Values estimated by a neural network for real and hypothetical materials (not simulated directly):

ML-r2SCAN+rVV10 run on V(110) on GeO2(0001) (quartz structure) (remark: this method failed a lab check) finished: interface separation energy = 3.55 J/m²
ML-r2SCAN+rVV10 run on Li(110) on Al2O3(100) (β-gallia structure) (remark: this method failed a lab check) finished: interface separation energy = 0.54 J/m²
ML-r2SCAN+rVV10 run on Cu3Au(111) deposited on Sc2Si2O7(110) (remark: this method failed a lab check) finished: interface separation energy = 0.68 J/m²
ML-r2SCAN+rVV10 run on Al(111) deposited on TiSi(210) (remark: this method failed a lab check) finished: interface separation energy = 2.18 J/m²
ML-r2SCAN+rVV10 run on Os(0001) deposited on AlPO4(10−12) (remark: this method failed a lab check) finished: interface separation energy = 0.97 J/m²
ML-r2SCAN+rVV10 run on Bi(0001) on ZnGa2O4(001) (spinel structure) (remark: this method failed a lab check) finished: interface separation energy = 0.49 J/m²
ML-r2SCAN+rVV10 run on Pb(111) on ZrN(110) (rock salt structure) (remark: this method failed a lab check) finished: interface separation energy = 1.81 J/m²
ML-r2SCAN+rVV10 run on Nb(110) on BaWO4(101) (scheelite structure) (remark: this method failed a lab check) finished: interface separation energy = 0.80 J/m²
ML-r2SCAN+rVV10 run on Sn(100) on La-ended La2SiO5(010) (X1 oxyorthosilicate structure) (remark: this method failed a lab check) finished: interface separation energy = 0.60 J/m²
ML-r2SCAN+rVV10 run on Rh(111) deposited on LaB6(111) (remark: this method failed a lab check) finished: interface separation energy = 3.30 J/m²
ML-r2SCAN+rVV10 run on Cd(0001) deposited on NbSi2(0001) (remark: this method failed a lab check) finished: interface separation energy = 1.71 J/m²
ML-r2SCAN+rVV10 run on Pb(111) on BaF2(110) (fluorite structure) (remark: this method failed a lab check) finished: interface separation energy = 0.27 J/m²
ML-r2SCAN+rVV10 run on Tl(0001) deposited on ZnAl2O4(001) (remark: this method failed a lab check) finished: interface separation energy = 0.49 J/m²
ML-r2SCAN+rVV10 run on Tl(0001) deposited on C-ended WC(0001) (remark: this method failed a lab check) finished: interface separation energy = 2.07 J/m²
ML-r2SCAN+rVV10 run on Pd(111) deposited on O-ended PdCoO2(0001) (remark: this method failed a lab check) finished: interface separation energy = 2.71 J/m²
ML-r2SCAN+rVV10 run on W(110) on SrMoO4(112) (scheelite structure) (remark: this method failed a lab check) finished: interface separation energy = 1.35 J/m²
ML-r2SCAN+rVV10 run on Ru(0001) deposited on NaTaO3(010) (remark: this method failed a lab check) finished: interface separation energy = 0.74 J/m²
ML-r2SCAN+rVV10 run on Mg(0001) deposited on LaOBr(001) (remark: this method failed a lab check) finished: interface separation energy = 0.19 J/m²
ML-r2SCAN+rVV10 run on Au(111) deposited on BaO(001) (remark: this method failed a lab check) finished: interface separation energy = 0.80 J/m²
ML-r2SCAN+rVV10 run on Pb(111) deposited on Ta-ended tungsten carbide-type TaN(10−11) (remark: this method failed a lab check) finished: interface separation energy = 2.32 J/m²
ML-r2SCAN+rVV10 run on In(101) deposited on Ta-ended Ta2N(0001) (remark: this method failed a lab check) finished: interface separation energy = 3.20 J/m²
ML-r2SCAN+rVV10 run on CoAl(110) on NbN(001) (rock salt structure) (remark: this method failed a lab check) finished: interface separation energy = 2.52 J/m²
ML-r2SCAN+rVV10 run on Co(0001) deposited on corundum-type Ga2O3(01−12) (remark: this method failed a lab check) finished: interface separation energy = 1.79 J/m²
ML-r2SCAN+rVV10 run on Mo(110) on WO3(−101) (monoclinic tungsten trioxide structure) (remark: this method failed a lab check) finished: interface separation energy = 1.69 J/m²
ML-r2SCAN+rVV10 run on Re(0001) deposited on LaPO4(010) (remark: this method failed a lab check) finished: interface separation energy = 0.79 J/m²
ML-r2SCAN+rVV10 run on Ba(110) deposited on WSi2(001) (remark: this method failed a lab check) finished: interface separation energy = 2.16 J/m²
ML-r2SCAN+rVV10 run on Ag(111) deposited on B-ended ScB2(0001) (remark: this method failed a lab check) finished: interface separation energy = 2.90 J/m²
ML-r2SCAN+rVV10 run on CoAl(110) deposited on LaB6(111) (remark: this method failed a lab check) finished: interface separation energy = 2.32 J/m²
ML-r2SCAN+rVV10 run on CuPd(110) deposited on Sr-ended SrMoO3(001) (remark: this method failed a lab check) finished: interface separation energy = 1.52 J/m²
ML-r2SCAN+rVV10 run on Sb(0001) deposited on OsO2(110) (remark: this method failed a lab check) finished: interface separation energy = 1.28 J/m²
ML-r2SCAN+rVV10 run on Na(110) on BaO(110) (rock salt structure) (remark: this method failed a lab check) finished: interface separation energy = 0.71 J/m²
ML-r2SCAN+rVV10 run on Bi(0001) deposited on Sr-ended SrHfO3(101) (remark: this method failed a lab check) finished: interface separation energy = 0.38 J/m²